ML-r2SCAN+U and HSE06 gives monoclinic O6SnSr2V (space group P21/c) a static εr of 27.7.

ML-r2SCAN+U and HSE06 predicts that monoclinic Fe2MoNpO6 (space group C2/m) has a static εr of 17.9.

ML-r2SCAN+U and PBEsol+U gives monoclinic Ag3NbNiO5 (space group P2/c) a static εr of 16.9.

ML-r²SCAN gives orthorhombic H2IO2Sm (space group Pnma) a static εr of 10.4.

ML-PBEsol+U predicts that MgCu2O3 (space group Pmmn) has a static εr of 13.1.

ML-r²SCAN gives tetragonal Ag4Te4Ti (space group I-42m) a static εr of 11.1.

ML-r²SCAN gives monoclinic AsB2Ba2ClO6 (space group P21/m) a static εr of 10.1.

ML-r²SCAN predicts that orthorhombic CdSe4Te (space group Cmc21) has a static εr of 21.8.

ML-r²SCAN gives monoclinic BaF7Nb (space group P21/m) a static εr of 10.2.

ML-r²SCAN predicts that monoclinic Te5V2 (space group Cc) has a static εr of 25.7.

ML-r²SCAN gives rhombohedral CdGeO12S3 (space group R3c) a static εr of 6.9.

ML-r2SCAN, with HSE06's ε∞ predicts that tetragonal Chinese purple (BaCuSi2O6) (space group I41/acd) has a static εr of 7.7.

ML-PBE0 gives AcZrNbS6 (space group P312) a static εr of 45.0.

ML-r2SCAN+U and HSE06 predicts that Ni5O8 (space group R-3m) has a static εr of 10.4.

ML-r2SCAN+U and HSE06 gives orthorhombic AlBMg2O5 (space group Pbam) a static εr of 8.2.

ML-r2SCANh gives AgZn2AlSe4 (space group P3) a static εr of 8.8.

ML-r2SCAN+U and HSE06 predicts that spiroffite (Mn2O8Te3) has a static εr of 15.5.

ML-r2SCAN and r2SCAN+rVV10 gives trigonal CrLiP2S7 (space group P-3c1) a static εr of 8.5.

ML-r2SCAN+U and HSE06 gives monoclinic BaCrO8S2 (space group C2/m) a static εr of 8.5.

ML-r²SCAN gives BaMnTi2O6 (space group Amm2) a static εr of 29.8.

ML-r²SCAN gives tetragonal O8ScTa2Y (space group I-4m2) a static εr of 31.5.

ML-r2SCAN+rVV10 and PBEsol+U predicts that hexagonal Al4Ga2MnSe10 (space group P63) has a static εr of 9.2.

ML-r2SCAN and r2SCAN+rVV10 predicts that Sc2GeI2 (space group R-3m) has a static εr of 22.2.

ML-r2SCAN+rVV10 and PBEsol+U predicts that triclinic PSScSe3 (space group P-1) has a static εr of 10.4.

ML-r2SCAN+U and HSE06 predicts that orthorhombic Ca3Fe2O12Zr3 (space group Pbca) has a static εr of 22.7.

ML-r²SCAN predicts that orthorhombic BiNb2O8Y (space group Amm2) has a static εr of 66.

ML-r2SCAN+rVV10 and HSE06 predicts that triclinic Ga3Hg4I3Te9Zn2 (space group P-1) has a static εr of 12.6.

ML-r2SCAN and r2SCAN+rVV10 predicts that tetragonal BaIn2Se4 (space group P4/nbm) has a static εr of 9.9.

ML-r²SCAN gives orthorhombic Ag2BaMoO10Te2 (space group Fddd) a static εr of 18.6.

ML-r2SCANh gives ThSiO4 (space group I41/amd) a static εr of 12.0.

ML-r²SCAN predicts that cubic LiC3N4H2 (space group Fm-3m) has a static εr of 4.02.

ML-r2SCAN+rVV10 gives orthorhombic K4Se4Si (space group Pnma) a static εr of 7.1.